Surrogate-model predictions

YOF(0001) [R-3m] on InBr(010) [Cmcm]; estimated r2SCAN+rVV10; work of interfacial separation: 0.3 J m⁻²